Properties predicted by machine learning for materials that may not exist (not first-principles results).

P-3m1 TiSe2(0001) on I4/mcm CuAl2(211), fit 4
functional: ML-r²SCAN+rVV10
remark: this method failed a lab check
work of interfacial separation: 0.91 J m⁻²

TlTaOI4 (C2), I and Ta on each other's sites, charge: 0
functional: ML-DFT-r2SCAN
E_f (close antisite pair): 5.24 eV